## R-3c Al2O3(01-12) on I4/mmm Sr4As2O(001)
ML-r2SCAN+rVV10 with HSE06 band edges results
hole barrier from the film into the substrate: -3.75 eV

## SnO₂(110) [P4₂/mnm] covered by Si₃N₄(11-20) [P6₃/m]
ML-r2SCAN+rVV10 with HSE06 band edges results
hole barrier from the film into the substrate: 1.25 eV

## I41/a SrZnF4(001) on Fm-3m LiF(100)
ML-r2SCAN+rVV10 with HSE06 band edges results
hole barrier from the film into the substrate: -0.17 eV

## CaAs₂O₆(11-20) [P-31m] covered by SnS₂(0001) [P-3m1]
ML-r2SCAN+rVV10 with HSE06 band edges results
hole barrier from the film into the substrate: 2.01 eV

## I4/mmm La2O2Te(103) on P-4m2 CdMgTe2(100) [zincblende (110)], fit 2
ML-r2SCAN+rVV10 with HSE06 band edges results
hole barrier from the film into the substrate: 0.09 eV

## Ag₂GeS₃(100) [Cmc2₁] covered by BeO₂H₂(001) [P2₁2₁2₁]
ML-r2SCAN+rVV10 with HSE06 band edges results
hole barrier from the film into the substrate: -2.91 eV

## C(100) [Fd-3m] covered by XeIF₇(001) [I4/m]
ML-r2SCAN+rVV10 with HSE06 band edges results
hole barrier from the film into the substrate: -1.63 eV

## Cu₂CdGeSe₄(001) [I-42m] covered by SiO₂(101) [P4₁2₁2]
ML-r2SCAN+rVV10 with HSE06 band edges results
hole barrier from the film into the substrate: -3.66 eV